Estimated by a model fitted to DFT

crystal; method; remark; work of separation [J/m²]
Ti2O(10-10) with a LaPb3(110) overlayer; ML-predicted r2SCAN+rVV10; -; 2.92
I41/a CaWO4(001) on P4/nmm WO3(001); ML-predicted r2SCAN+rVV10; -; 0.56
TiTc(100) with a HfH2(101) overlayer; ML-predicted r2SCAN+rVV10; -; 3.78
Im-3m Cr(100) on P4/nmm BaZrN2(001); ML-predicted r2SCAN+rVV10; this method failed a lab check: work of separation; 1.14